# ML estimates for real and hypothetical materials (not calculations)

ML-r²SCAN run on PdMg2Si [P4/mmm] finished: bulk modulus = 84 GPa
ML-r²SCAN run on LaMgNi3P3 [Pnma] finished: bulk modulus = 125 GPa
ML-r²SCAN run on SrIn4CuS8 [R3m] finished: bulk modulus = 66 GPa
ML-r²SCAN run on GaGd4C3 [P2/c] finished: bulk modulus = 80 GPa